NiO6Sb3 (space group P-3) | ML-r2SCAN+U | enthalpy of formation -1.4 eV per atom
strontium calcium yttrium silicide Sr3Ca3Y4Si6 (space group R-3m) | ML-r²SCAN | bulk modulus B 45 GPa